Machine-learning estimates, not calculations

{"formula": "WN(10-10) deposited on AlB2(10-11)", "xc": "ML-predicted r²SCAN+rVV10", "work of separation [J/m²]": 2.2}
{"formula": "Mo(110) deposited on FeNi3(110)", "xc": "ML-predicted r²SCAN+rVV10", "work of separation [J/m²]": 5.3}
{"formula": "PtGe2(110) deposited on Cu2CdSnTe4(001)", "xc": "ML-predicted r²SCAN+rVV10", "remark": "this method failed a lab check: work of separation", "work of separation [J/m²]": 0.8}
{"formula": "Na(110) deposited on TiB2(10-11)", "xc": "ML-predicted r²SCAN+rVV10", "work of separation [J/m²]": 1.3}
{"formula": "ZrTe2(0001) deposited on Cu3Sn(100)", "xc": "ML-predicted r²SCAN+rVV10", "work of separation [J/m²]": 0.6}
{"formula": "YPtSb(110) deposited on Tl2PtCl6(100)", "xc": "ML-predicted r²SCAN+rVV10", "work of separation [J/m²]": 1}
{"formula": "Fd-3m MgAl2O4(110) on F-43m Li2AgSb(110)", "xc": "ML-predicted r²SCAN+rVV10", "work of separation [J/m²]": 1}
{"formula": "HoRh(100) deposited on Nb2C(100)", "xc": "ML-predicted r²SCAN+rVV10", "work of separation [J/m²]": 4.4}